Hf2Pd2GaBi [P1] was studied in ML-r²SCAN, where its sum of infrared (IR) band intensities equals 1002 km/mol.
Vac_Ca (q = 0) in calcium ruthenium aluminum boride (CaRu2Al2B) [P4/mmm] (under calcium-rich conditions) was studied in ML-r²SCAN, where its change in total magnetic moment equals 0.0 μB.